{"compound": "Rh3PtGa2", "space_group": "P2/m, monoclinic", "method": "ML-r2SCAN", "remark": "probably metallic, and in good metals electrons carry most of the heat", "theoretical minimum κL [W/m-K]": 0.97}
{"compound": "CaMg6In2", "space_group": "P4/mmm, tetragonal", "method": "ML-r2SCAN", "remark": "probably metallic, and in good metals electrons carry most of the heat", "theoretical minimum κL [W/m-K]": 0.619}
{"compound": "Al2GeSe4", "space_group": "C2/m, monoclinic", "method": "ML-r2SCAN+rVV10", "theoretical minimum κL [W/m-K]": 0.655}
{"compound": "Ba2GaGe4BiAs4", "space_group": "P1, triclinic", "method": "ML-r2SCAN+rVV10", "theoretical minimum κL [W/m-K]": 0.468}
{"compound": "Y2Ru3Ga4", "space_group": "Fmmm, orthorhombic", "method": "ML-r2SCAN", "remark": "probably metallic, and in good metals electrons carry most of the heat", "theoretical minimum κL [W/m-K]": 0.783}
{"compound": "Mg2Sn2PN3", "space_group": "P-3m1, trigonal", "method": "ML-r2SCAN+rVV10", "theoretical minimum κL [W/m-K]": 1.30}
{"compound": "Ca3Ga10SiO20", "space_group": "C2/m", "method": "ML-r2SCAN", "theoretical minimum κL [W/m-K]": 1.41}
{"compound": "TaNbZnSi2Pd", "space_group": "Amm2, orthorhombic", "method": "ML-r2SCAN", "remark": "probably metallic, and in good metals electrons carry most of the heat", "theoretical minimum κL [W/m-K]": 1.12}